# Surrogate-model predictions for real and hypothetical materials (not simulated directly)

## strontium hafnate/LaAl0.5Sc0.5O3 heterostructure, coherently strained to (001)-oriented KNbO3
an ML model of a dielectric-dependent hybrid + SOC results
remark: this method failed a lab check
Ev(first layer) - Ev(second layer): -0.49 eV

## β-(Al0.25Ga0.75)2O3/β-(Al0.625Ga0.375)2O3 heterostructure, coherently strained to (−201)-oriented β-Ga2O3
an ML model of a dielectric-dependent hybrid + SOC results
remark: this method failed a lab check
Ev(first layer) - Ev(second layer): 0.25 eV

## Ca0.5Pb0.5HfO3/sodium antimonate heterostructure, coherently strained to (001)-oriented CaZrO3
an ML model of a dielectric-dependent hybrid + SOC results
remark: this method failed a lab check
Ev(first layer) - Ev(second layer): 1.64 eV

## strontium hafnate/calcium stannate heterostructure, coherently strained to (001)-oriented KTa0.5Nb0.5O3
an ML model of a dielectric-dependent hybrid + SOC results
remark: this method failed a lab check
Ev(first layer) - Ev(second layer): 0.31 eV

## Sr0.5Ca0.5TiO3/BiAl0.25Sc0.75O3 heterostructure, coherently strained to (001)-oriented YGa0.25Sc0.75O3
an ML model of a dielectric-dependent hybrid + SOC results
remark: this method failed a lab check
Ev(first layer) - Ev(second layer): -0.84 eV

## β-Al0.5In0.5GaO3/β-Ga2O3 on β-Al1.25Ga0.75O3(010)
an ML model of a dielectric-dependent hybrid + SOC results
remark: this method failed a lab check
Ev(first layer) - Ev(second layer): 0.31 eV

## YAl0.25In0.75O3/Sr0.5Pb0.5TiO3 heterostructure, coherently strained to (001)-oriented KNbO3
an ML model of a dielectric-dependent hybrid + SOC results
remark: this method failed a lab check
Ev(first layer) - Ev(second layer): -0.91 eV

## LaInO3/PbZrO3 on BaSnO3(001)
an ML model of a dielectric-dependent hybrid + SOC results
remark: this method failed a lab check
Ev(first layer) - Ev(second layer): -0.65 eV

## β-Al0.75In0.25GaO3/β-Al1.25In0.25Ga0.5O3 on β-Al0.75Ga1.25O3(010)
an ML model of a dielectric-dependent hybrid + SOC results
remark: this method failed a lab check
Ev(first layer) - Ev(second layer): 0.18 eV

## NaSbO3/BiAl0.25Sc0.75O3 on PrScO3(001)
an ML model of a dielectric-dependent hybrid + SOC results
remark: this method failed a lab check
Ev(first layer) - Ev(second layer): -1.27 eV

## K0.5Ag0.5NbO3/CaHf0.25Ti0.75O3 heterostructure, coherently strained to (001)-oriented KNbO3
an ML model of a dielectric-dependent hybrid + SOC results
remark: this method failed a lab check
Ev(first layer) - Ev(second layer): 0.46 eV

## potassium tantalate/lanthanum scandate heterostructure, coherently strained to (001)-oriented Sr0.5Ca0.5Zr0.25Ti0.75O3
an ML model of a dielectric-dependent hybrid + SOC results
remark: this method failed a lab check
Ev(first layer) - Ev(second layer): -0.30 eV

## silver antimonate/calcium stannate heterostructure, coherently strained to (001)-oriented KNbO3
an ML model of a dielectric-dependent hybrid + SOC results
remark: this method failed a lab check
Ev(first layer) - Ev(second layer): 1.36 eV

## β-Al0.75In0.5Ga0.75O3/β-Al1.25In0.25Ga0.5O3 heterostructure, coherently strained to (010)-oriented β-Al0.25Ga1.75O3
an ML model of a dielectric-dependent hybrid + SOC results
remark: this method failed a lab check
Ev(first layer) - Ev(second layer): 0.20 eV

## Ba0.5Pb0.5Hf0.25Ge0.75O3/Ba0.5Sr0.5Zr0.75Sn0.25O3 heterostructure, coherently strained to (001)-oriented KTa0.75Nb0.25O3
an ML model of a dielectric-dependent hybrid + SOC results
remark: this method failed a lab check
Ev(first layer) - Ev(second layer): 0.96 eV

## K0.5Ag0.5Nb0.5Sb0.5O3/Sr0.5Pb0.5SnO3 heterostructure, coherently strained to (001)-oriented PrScO3
an ML model of a dielectric-dependent hybrid + SOC results
remark: this method failed a lab check
Ev(first layer) - Ev(second layer): -0.45 eV

## Sr0.5Pb0.5TiO3/KNb0.75Sb0.25O3 heterostructure, coherently strained to (001)-oriented PbSnO3
an ML model of a dielectric-dependent hybrid + SOC results
remark: this method failed a lab check
Ev(first layer) - Ev(second layer): 0.92 eV

## BaSn0.5Ge0.5O3/bismuth scandate heterostructure, coherently strained to (001)-oriented SrTiO3
an ML model of a dielectric-dependent hybrid + SOC results
remark: this method failed a lab check
Ev(first layer) - Ev(second layer): -1.23 eV

## bismuth indate/La0.5Y0.5Sc0.5Lu0.5O3 heterostructure, coherently strained to (001)-oriented SrTiO3
an ML model of a dielectric-dependent hybrid + SOC results
remark: this method failed a lab check
Ev(first layer) - Ev(second layer): 0.58 eV

## SrSnO3/Ba0.5Ca0.5Zr0.25Hf0.75O3 on YLuO3(001)
an ML model of a dielectric-dependent hybrid + SOC results
remark: this method failed a lab check
Ev(first layer) - Ev(second layer): -0.18 eV

## KNb0.75Sb0.25O3/SrTiO3 on Sr0.5Ca0.5Zr0.75Ti0.25O3(001)
an ML model of a dielectric-dependent hybrid + SOC results
remark: this method failed a lab check
Ev(first layer) - Ev(second layer): -0.44 eV

## K0.5Na0.5TaO3/BaSn0.5Ti0.5O3 on K0.5Ag0.5TaO3(001)
an ML model of a dielectric-dependent hybrid + SOC results
remark: this method failed a lab check
Ev(first layer) - Ev(second layer): 0.03 eV

## β-Al0.5In0.5GaO3/β-(Al0.125Ga0.875)2O3 heterostructure, coherently strained to (−201)-oriented β-Al0.75Ga1.25O3
an ML model of a dielectric-dependent hybrid + SOC results
remark: this method failed a lab check
Ev(first layer) - Ev(second layer): 0.49 eV

## sodium niobate/strontium stannate heterostructure, coherently strained to (001)-oriented Ba0.5Pb0.5TiO3
an ML model of a dielectric-dependent hybrid + SOC results
remark: this method failed a lab check
Ev(first layer) - Ev(second layer): 0.71 eV